# Learned estimates of DFT results for possibly hypothetical materials (not calculations)

formula  symmetry  case  method  remark  result
La2Y2Cd3Pd  Immm, orthorhombic  -  ML-r2SCAN  -  plasma frequency 3.0 eV
a-Si0.62B0.38O0.943N0.578  -  -  ML-r2SCAN+rVV10  a learned potential made the glass  Young's modulus 98 GPa
(10-12)-oriented SrLa2Ga6 surface  P6/mmm, hexagonal  -  ML-r2SCAN  -  work function 3.5 eV
Cu5O2(TeO3)2Br2  P1  -  ML-HSE06  -  estimated band gap 2.7 eV
Ni2FeO3  P-3m1, trigonal  -  ML-r2SCAN+U and HSE06  -  static dielectric constant 13
NiPbF4  P21/c, monoclinic  -  ML-r2SCAN+U  -  hole mass 4 m_e
BN(0001) [P63/mmc]/MgGeP2(001) [I-42d] heterojunction  -  -  ML-r2SCAN+rVV10 with HSE06 band edges  -  valence offset (film less substrate) -1.3 eV
AgBr  P63/mmc  (0001) surface, from the bulk band edges  ML-r2SCAN  -  ionization potential 6.4 eV